Machine-learning estimates for known or invented materials

1L Bi$_{2}$Se$_{3}$/Rh(100) interface
functional: ML-r2SCAN+rVV10 with HSE06 band edges
remark: this method failed a lab check
electron injection barrier: -0.53 eV

1L α-In$_{2}$Se$_{3}$ (octahedral In down)/Ga(010) interface
functional: ML-r2SCAN+rVV10 with HSE06 band edges
remark: this method failed a lab check
electron injection barrier: -0.27 eV

1L Bi$_{2}$Te$_{3}$/TiTe$_{2}$ interface
functional: ML-r2SCAN+rVV10 with HSE06 band edges
remark: this method failed a lab check
electron injection barrier: -0.08 eV

1L PtSe$_{2}$/In(101) interface
functional: ML-r2SCAN+rVV10 with HSE06 band edges
remark: this method failed a lab check
electron injection barrier: 0.62 eV

1L GaTe/Ru(11-20) interface
functional: ML-r2SCAN+rVV10 with HSE06 band edges
remark: this method failed a lab check
electron injection barrier: 0.88 eV

1L ZrS$_{3}$/Td-MoTe$_{2}$ interface
functional: ML-r2SCAN+rVV10 with HSE06 band edges
remark: this method failed a lab check
electron injection barrier: 0.25 eV

1L PtS$_{2}$/AuIn$_{2}$(111) interface
functional: ML-r2SCAN+rVV10 with HSE06 band edges
remark: this method failed a lab check
electron injection barrier: 0.81 eV

1L InSe/TaSe$_{2}$ interface
functional: ML-r2SCAN+rVV10 with HSE06 band edges
remark: this method failed a lab check
electron injection barrier: 1.41 eV

monolayer WSSe (S side down) on Mg(0001)
functional: ML-r2SCAN+rVV10 with HSE06 band edges
remark: this method failed a lab check
electron injection barrier: 0.34 eV

monolayer PbI2 on RuO2(110)
functional: ML-r2SCAN+rVV10 with HSE06 band edges
remark: this method failed a lab check
electron injection barrier: 1.17 eV

monolayer WSe2 on Pt(110)
functional: ML-r2SCAN+rVV10 with HSE06 band edges
remark: this method failed a lab check
electron injection barrier: 1.02 eV

monolayer ZrSe3 on TaSe2
functional: ML-r2SCAN+rVV10 with HSE06 band edges
remark: this method failed a lab check
electron injection barrier: 0.90 eV

1L antimonene/Pd(111) interface
functional: ML-r2SCAN+rVV10 with HSE06 band edges
remark: this method failed a lab check
electron injection barrier: 1.01 eV

monolayer PbI2 on Co(10-10)
functional: ML-r2SCAN+rVV10 with HSE06 band edges
remark: this method failed a lab check
electron injection barrier: -0.10 eV

1L ZrS$_{3}$/ZrTe$_{2}$ interface
functional: ML-r2SCAN+rVV10 with HSE06 band edges
remark: this method failed a lab check
electron injection barrier: 0.36 eV

1L PtSe$_{2}$/NiTe$_{2}$ interface
functional: ML-r2SCAN+rVV10 with HSE06 band edges
remark: this method failed a lab check
electron injection barrier: 0.68 eV

1L GaS/Ir(111) interface
functional: ML-r2SCAN+rVV10 with HSE06 band edges
remark: this method failed a lab check
electron injection barrier: 0.92 eV

1L ZrSe$_{2}$/Rh(111) interface
functional: ML-r2SCAN+rVV10 with HSE06 band edges
remark: this method failed a lab check
electron injection barrier: 0.41 eV

monolayer phosphorene on NiTe2
functional: ML-r2SCAN+rVV10 with HSE06 band edges
remark: this method failed a lab check
electron injection barrier: 0.72 eV

1L MoSSe (S side down)/Au(111) interface
functional: ML-r2SCAN+rVV10 with HSE06 band edges
remark: this method failed a lab check
electron injection barrier: 0.44 eV

1L TiS$_{3}$/Cr(110) interface
functional: ML-r2SCAN+rVV10 with HSE06 band edges
remark: this method failed a lab check
electron injection barrier: -0.05 eV

1L HfS$_{2}$/As(0001) interface
functional: ML-r2SCAN+rVV10 with HSE06 band edges
remark: this method failed a lab check
electron injection barrier: 0.24 eV

1L SnO/RuO$_{2}$(110) interface
functional: ML-r2SCAN+rVV10 with HSE06 band edges
remark: this method failed a lab check
electron injection barrier: 2.32 eV

1L Sb$_{2}$Te$_{3}$/NbSe$_{2}$ interface
functional: ML-r2SCAN+rVV10 with HSE06 band edges
remark: this method failed a lab check
electron injection barrier: 0.55 eV

monolayer ZrNCl on Ni(100)
functional: ML-r2SCAN+rVV10 with HSE06 band edges
remark: this method failed a lab check
electron injection barrier: 0.06 eV

1L PdSe$_{2}$/Cu(111) interface
functional: ML-r2SCAN+rVV10 with HSE06 band edges
remark: this method failed a lab check
electron injection barrier: 0.91 eV

1L HfS$_{2}$/Ag(100) interface
functional: ML-r2SCAN+rVV10 with HSE06 band edges
remark: this method failed a lab check
electron injection barrier: 0.25 eV

1L SnS/Pb(111) interface
functional: ML-r2SCAN+rVV10 with HSE06 band edges
remark: this method failed a lab check
electron injection barrier: 0.77 eV

1L TiS$_{3}$/Co(10-10) interface
functional: ML-r2SCAN+rVV10 with HSE06 band edges
remark: this method failed a lab check
electron injection barrier: 0.14 eV

1L ZrS$_{2}$/Au(111) interface
functional: ML-r2SCAN+rVV10 with HSE06 band edges
remark: this method failed a lab check
electron injection barrier: 0.33 eV

1L PbI$_{2}$/graphite interface
functional: ML-r2SCAN+rVV10 with HSE06 band edges
remark: this method failed a lab check
electron injection barrier: 0.23 eV

monolayer WSe2 on HfTe2
functional: ML-r2SCAN+rVV10 with HSE06 band edges
remark: this method failed a lab check
electron injection barrier: 1.35 eV